ML-HSE06, on the structure from r2SCAN+U gives Nd6Cr9Fe2Bi2O41 (space group Cc) an ε∞ of 4.16. ML-r2SCAN gives AgZrLiSe3 (space group P1) a r2SCAN electronic dielectric constant of 9.2.